About these data: all values are estimated by a machine-learned model of the named method and are neither calculated nor measured. Some random noise has been added.

The surrogate HSE06 functional places the binding energy Eb for neutral pair from neutral constituents (positive means attraction) for the (Ru_Sn + Sc_Sn) complex in cassiterite (tin dioxide) at about 0.58 eV.
The surrogate HSE06 result for the binding energy (positive if they attract) (between neutral defects) of a vacancy–Hf defect pair (VO–HfLa) in hexagonal lanthanum oxide is 0.51 eV.
Next is the chromium–tungsten complex (Crᵢ–W_Sr) in tetragonal SrTiO₃, where surrogate HSE06 puts the complex binding energy (> 0 is attractive) for neutral defects at about 3.9 eV.
For Bi on Ge's site next to Zn on Ge's site in rutile GeO2 (P42/mnm), the binding energy of the complex for neutral defects (energy cost of separating the pair) at the surrogate HSE06 level of theory is 3.34 eV.
Surrogate HSE06 | 1L MoS₂ with the As-on-Mo substitution sitting right next to an added Ru atom on top of the layer | pairing energy (isolated neutral defects minus neutral pair, positive if bound) | about 3.3 eV
